Machine-learning estimates for real and hypothetical materials.

Within ML-r²SCAN+rVV10, tetragonal Cs$_{2}$HgSeBr$_{6}$ (space group I4/mmm, #139) is found to have an electron DOS effective mass of 0.9 m0.
Within ML-r2SCAN meta-GGA, rhombohedral Sn$_{4}$V$_{7}$WO$_{28}$ (space group R3, #146) is found to have a modulus of elasticity in tension of 64 GPa.
Within ML-r2SCAN meta-GGA, Ce2MgPd3Si4 (space group P-4m2) is found to have a Debye characteristic temperature of 362 K.
Within ML-r2SCAN meta-GGA, monoclinic Bi$_{7}$Pt$_{3}$S$_{18}$ (space group Cm, #8) is found to have a Poisson ratio (ν) of 0.30.
trigonal CaInAlF$_{6}$ (space group P312, #149) was studied in ML-r2SCAN meta-GGA, where its transverse sound velocity equals 1.7 km/s.
cubic PrTl$_{3}$ (space group Pm$\bar{3}$m, #221) was studied in ML-r2SCAN meta-GGA, where its Poisson ratio (ν) equals 0.32.
orthorhombic WAgP (space group F222, #22) was studied in ML-r2SCAN meta-GGA, where its spectral extent of optical hyperbolicity equals 0.00 eV.
Within ML-r2SCAN meta-GGA, hexagonal MnZn$_{15}$ (space group P$\bar{6}$m2, #187) is found to have a maximum plasma energy ħω_p of 6.6 eV.
RhPtIrIn (space group F-43m) was studied in ML-r2SCAN meta-GGA, where its interband ε$_{2}$ averaged over 800–2500 nm equals 42.
Within ML-r2SCAN meta-GGA, monoclinic LaIr$_{3}$Ba$_{2}$ (space group Cm, #8) is found to have a C11 of 88 GPa.
orthorhombic La$_{3}$Nb$_{3}$Al$_{4}$Si$_{3}$Mo$_{2}$(001) surface (space group Pnma, #62) was studied in ML-r2SCAN meta-GGA, where its tensile surface stress τ averaged over in-plane directions equals 1.4 N/m.
Within ML-r2SCAN meta-GGA, rhombohedral Y$_{2}$Ta$_{4}$V$_{9}$Ga$_{2}$Pt (space group R3m, #160) is found to have a spin polarization at the Fermi level of -7 %.